Approximate values from a learned model for materials that may not exist (not simulated directly):

ordered Cs0.5Na3.5CdBr6 (P1, No. 1) by ML-r2SCAN+rVV10 (remark: without LO-TO splitting) → highest Γ-point phonon frequency 204 cm-1
K12ZrZnBr6O9 (R-3) by ML-HSE (remark: without LO-TO splitting) → highest Γ-point phonon frequency 749 cm-1
InAuY (P-62m, No. 189) by ML-r²SCAN (remark: without LO-TO splitting) → highest Γ-point phonon frequency 169 cm-1
C22H24S2 (P-1, No. 2) by ML-r2SCAN+rVV10 (remark: without LO-TO splitting) → highest Γ-point phonon frequency 3139 cm-1
AlC6H8O4·2H2O (P-1) by ML-r2SCAN+rVV10 (remark: without LO-TO splitting) → highest Γ-point phonon frequency 3306 cm-1
Bi2Al4Mg2La2N2O11 (P21/c, No. 14) by ML-r²SCAN (remark: without LO-TO splitting) → highest Γ-point phonon frequency 902 cm-1
FeC6H2O4N2·2H2O (P-1) by ML-r2SCAN+rVV10 (remark: without LO-TO splitting) → highest Γ-point phonon frequency 3413 cm-1
Ni4S (P-421c, No. 114) by ML-r²SCAN (remark: without LO-TO splitting) → highest Γ-point phonon frequency 387 cm-1
TiMnSe2O8 (R-3, No. 148) by ML-r2SCAN+U (remark: without LO-TO splitting) → highest Γ-point phonon frequency 897 cm-1
CaCrO5As (C2/c, No. 15) by ML-r2SCAN+U (remark: without LO-TO splitting) → highest Γ-point phonon frequency 883 cm-1
WY3O7 (C2221, No. 20) by ML-r²SCAN (remark: without LO-TO splitting) → highest Γ-point phonon frequency 843 cm-1
Y3K4SbSe8 (P-42m, No. 111) by ML-r2SCAN+rVV10 (remark: without LO-TO splitting) → highest Γ-point phonon frequency 200 cm-1